Machine-learning estimates, not calculations

We ran surrogate HSE06 on a complex of indium replacing hafnium and iron at an interstitial site in m-hafnium(IV) oxide (remark: shallow levels aren't counted) and found that its acceptor ionization energy (-/0) is 3.91 eV.